Rough figures, taken from calculations and perturbed at random

We ran approximate HSE06 on a complex of the N-on-O substitution and an interstitial Li atom at nearest-neighbour separation in α-quartz SiO2 and found that its fixed-charge binding energy (q = 0) is 1.61 eV. When the nearest-neighbour pair of an extra O atom between lattice sites and an interstitial O atom in HfO2 (Pca21) is calculated with approximate HSE06 (remark: the host may rearrange around O_i(+2)), the fixed-charge binding energy for O_i(0) + O_i(+2) → O_i–O_i(+2) is 0.4 eV. We ran approximate HSE06 on Y at a site normally held by Al with substitutional Y on the Al site as its nearest neighbour in α-Al2O3 and found that its pair binding energy at total charge +2 is 0.32 eV. We ran approximate HSE06 on Li at a site normally held by Ga and one As atom in place of a host N atom on neighbouring sites in wurtzite GaN (remark: As_N–Li_Ga can rearrange into a lower defect) and found that its thermodynamic 0/-1 level above the valence band is 1.6 eV. When Hf replacing an In atom paired with Sn replacing an In atom in bixbyite In2O3 is calculated with approximate HSE06, the E_B (neutral) is -0.11 eV. We ran approximate HSE06 on Ca replacing a Zr atom paired with Ga at a Zr site in monoclinic ZrO2 (P21/c) (remark: the host may rearrange around Ca_Zr–Ga_Zr(+1); a lower state of Ca_Zr–Ga_Zr(+1) may be missing; the host may rearrange around Ca_Zr–Ga_Zr(0)) and found that its ε(+1/0) referenced to the valence band edge is 0.57 eV. We ran approximate HSE06 on N occupying one O site directly beside the H interstitial in C-type Sc2O3 (remark: N_O–H_i(+5) may not be converged) and found that its binding energy (positive if they attract) (N_O(+4) + H_i(+1) → N_O–H_i(+5)) is -0.34 eV. We ran approximate HSE06 on nitrogen substituting for boron beside magnesium substituting for boron in h-BN and found that its binding energy (positive if they attract) (between neutral defects) is 2.31 eV. We ran approximate HSE06 on Sb on Si's site next to interstitial O in zinc-blende SiGe (F-43m) (an ordered alloy) and found that its binding energy with pair and constituents neutral is 0.04 eV. We ran approximate HSE06 on a nearest-neighbor pair of a H atom at an interstitial site and Ge substituting for Y in cubic Y2O3 (Ia-3) and found that its binding energy (positive if they attract) (Ge_Y(+1) + H_i(+1) → Ge_Y–H_i(+2)) is -0.06 eV. We ran approximate HSE06 on Zn occupying one Ga site with W substituting for In as its nearest neighbour in crystalline InGaZnO4, with Ga and Zn ordered in rows and found that its transition level above valence band (+2/+1) is 2.45 eV. When Ti_Ga + V_Ga complex, q = -2 in GaSb (F-43m) (zinc-blende) is calculated with approximate r2SCAN, the activation energy for migration (in all three dimensions) is 1.97 eV. When a complex of boron substituting for silicon and selenium on the silicon site in silicon is calculated with approximate HSE06, the location of ε(+1/0) above the valence band edge is 0.59 eV. We ran approximate HSE06 on a vacant La site and a single H interstitial side by side in hexagonal La2O3 and found that its -2/-4 level relative to the VBM is 4.23 eV. We ran approximate HSE06 on the C_O-Mg_Ga complex in β-Ga2O3 and found that its pair binding energy for a Fermi level at the conduction band's bottom is -1.34 eV. We ran approximate HSE06 on the nearest-neighbour pair of the P_Ge substitutional defect and As at a site normally held by Ge in germanium and found that its binding energy of the +2 complex is -0.35 eV. When the nearest-neighbour pair of a vacancy left by a missing Al atom and substitutional Be on the Al site in zinc-blende AlAs is calculated with approximate HSE06 (remark: Be_Al–v_Al can rearrange into a lower defect; v_Al can rearrange into a lower defect), the charge-conserving binding energy for Be_Al(-1) + v_Al(-3) → Be_Al–v_Al(-4) is -0.76 eV. When a complex of Si at a N site and substitutional Ti on the Si sublattice in β-Si3N4 (P63/m) is calculated with approximate HSE06, the +1/0 transition level relative to the CBM (downward) is 3.29 eV. When mobile interstitial Au in the +1 charge state in ZrSiO4 (I41/amd) (zircon-type) is calculated with approximate HSE06, the activation energy for migration (along [0 0 1]) is 0.08 eV. When Ga replacing a Hf atom beside a F_O substitution in Hf0.5Zr0.5O2 in hafnia's polar orthorhombic form, with Hf and Zr in alternate (001) planes is calculated with approximate HSE06, the ε(+1/0) referenced to the valence band edge is 0.36 eV. We ran approximate HSE06 on N on the O sublattice paired with an empty Cu lattice site at nearest-neighbour distance in cuprite Cu2O (remark: the host may rearrange around v_Cu(0)) and found that its binding energy, neutral complex from neutral partners is 0.62 eV. We ran approximate HSE06 on Cd on the In site paired with the P vacancy in zinc-blende InP and found that its +2/0 level, VBM-referenced is 0.34 eV. We ran approximate HSE06 on the nearest-neighbour configuration of C at a site normally held by As and one As atom in place of a host Ga atom in cubic GaAs and found that its Fermi-level-dependent binding energy at mid-gap is 0.23 eV. We ran approximate HSE06 on a complex of S replacing a C atom and a vacant C site in 4H-SiC and found that its location of ε(+3/+2) above the valence band edge is 0.95 eV.